Values estimated by a neural network (not first-principles results)

| formula | space group | method | shear modulus [GPa] |
|---|---|---|---|
| rhombohedral SrWF6 (strontium tungsten fluoride) | R-3 | ML-r2SCAN+U | 8.5 |
| hexagonal Hf4InC2Te | P-6m2 | ML-r²SCAN | 103 |